# Values estimated by a neural network (not calculations)

[ML-r²SCAN+rVV10] Ir3Ge7(110) on a HfIr3(110) substrate (remark: this method failed a lab check): ideal work of separation = 4.39 J m-2
[ML-r²SCAN] Co21Ge2B6 in No. 225, (1 1 1) surface plane: electron work function = 4.71 eV
[ML-r²SCAN] W-Mn compound W4Mn3 in No. 166, (11-20) surface plane: oxygen adsorption energy calculated with the r²SCAN functional = -2.13 eV
[ML-r²SCAN+rVV10] AlN(10-10) on a Sb2S3(100) substrate (remark: this method failed a lab check): ideal work of separation = 0.83 J m-2
[an ML model of a learned potential] non-crystalline 56MgO·44SiO2: mass density (ρ) = 2.68 g cm⁻³
[ML-HSE06] hafnium tin lead oxide (Hf4Sn3PbO16) in No. 88, (0 0 1) surface plane, from the bulk band edges: ionisation energy = 8.38 eV
[ML-r²SCAN+rVV10] non-crystalline 63GeO2·37ZnO (remark: a learned potential made the glass): mass density (ρ) = 4.62 g cm⁻³
[ML-HSE06] lutetium orthoborate in No. 167: static dielectric constant κ = 11.1
[ML-r²SCAN] Rb4Na2Sr2CaF12 in No. 4: bulk elastic modulus = 39.5 GPa
[ML-HSE06 + spin-orbit coupling] junction between Ge0.96875Si0.03125 and Zn0.5Mg0.5S0.1875Se0.8125, pseudomorphic on Si0.78125Ge0.21875(110) (remark: this method failed a lab check): conduction band offset ΔE_c (positive if lower in Si0.03125Ge0.96875) = 0.16 eV
[ML-HSE06] Ca16RuSi7O32 in P1: estimated energy band gap = 2.67 eV
[ML-r²SCAN] Hf3Zr3O10Se2 in No. 14, (1 0 1) surface plane: ionisation energy = 5.56 eV
[ML-r²SCAN] zirconium tungsten oxide (Zr15WO32) in No. 1: hole effective mass m_p* = 22.3 m₀
[ML-r²SCAN+rVV10] CrTa6C3S6 in C2/m: ħω_p = 3.11 eV
[ML-r²SCAN] Mg8FeSi9Sn3Os3 in No. 121, (1 0 2) surface plane: electron work function = 4.05 eV
[ML-r²SCAN+rVV10 with HSE06 band edges] CaCl2(110) with a Si(110) overlayer: valence band offset ΔE_v (positive if lower in CaCl2) = 3.69 eV
[ML-r²SCAN+U] HfSO4 in No. 113: E_f = -2.52 eV atom⁻¹
[ML-r²SCAN] Hg solute in Mo at 550 K: grain boundary segregation free energy = -1.29 eV
[ML-r²SCAN+rVV10] potassium tetraoxorhenate(VII) in No. 60: E_f = -2.04 eV atom⁻¹
[ML-PBEsol+U] zinc vanadium oxide (ZnV3O6) in No. 162 (remark: without LO-TO splitting): maximum zone-center phonon frequency (no LO-TO splitting) = 651 cm⁻¹
[ML-r²SCAN+rVV10] Ag2BaSnSe4(001) on a cubic CdS(110) substrate (remark: this method failed a lab check): ideal work of separation = 0.53 J m-2
[ML-r²SCAN] AgC6F5 in Cmcm: high-frequency dielectric constant ε_∞ = 2.90
[ML-HSE06 + spin-orbit coupling] junction between In0.5Al0.125Ga0.375As and GaAs, pseudomorphic on InP(001) (remark: this method failed a lab check): valence band offset ΔE_v (positive if lower in GaAs) = -0.23 eV
[ML-r²SCAN] K2BaNaO in Cm, (010) surface: E_surf = 0.13 J m-2
[ML-r²SCAN] fcc copper, dilute W solute: ΔH_sol (elemental solute reference) = 2.58 eV
[ML-r²SCAN+rVV10 with HSE06 band edges] CdTe(110) with an YScO3(100) overlayer: valence band offset ΔE_v (positive if lower in CdTe) = -2.19 eV
[ML-r²SCAN] largely disordered Cd3Al on top of a-ZrO2, interfacial oxygen 4.5 nm⁻² (remark: a learned potential made the glass): W_sep (unrelaxed) = 3.55 J m-2
[ML-r²SCAN] scandium tantalum niobium oxide (Sc4TaNb3O16) in No. 25: hole effective mass m_p* = 2.33 m₀
[ML-r²SCAN] crystalline Hf3ZrC4 on top of a-Al2O3, interfacial oxygen 4.5 nm⁻² (remark: a learned potential made the glass; this method failed a lab check): effective gate work function φ_m,eff = 3.66 eV
[an ML model of a dielectric-dependent hybrid + spin-orbit coupling] junction between PbTiO3 and LaSc0.75Al0.25O3, pseudomorphic on K0.5Ag0.5Ta0.75Sb0.25O3(001) (remark: this method failed a lab check): conduction band offset ΔE_c (positive if lower in PbTiO3) = 2.86 eV
[ML-r²SCAN] Y-Al-Zn-Ir compound Y4Al7ZnIr8 in No. 221: bulk elastic modulus = 158 GPa
[ML-r²SCAN+rVV10 with HSE06 band edges] LaScO3(001) with a CaMg2Sb2(0001) overlayer: valence band offset ΔE_v (positive if lower in LaScO3) = 3.51 eV